Nb4Sc2Hf3Sb5 (No. 40) by ML-r2SCAN => plasma energy 2.3 eV
ZnPdCoZr2 (No. 11) by ML-r2SCAN => plasma energy ħω_p (r2SCAN) 2.6 eV
Zn2Mg9Ca3 (No. 71) by ML-r2SCAN => plasma energy 4.6 eV
Zn2Sr (No. 191) by ML-r2SCAN => plasma energy 5.7 eV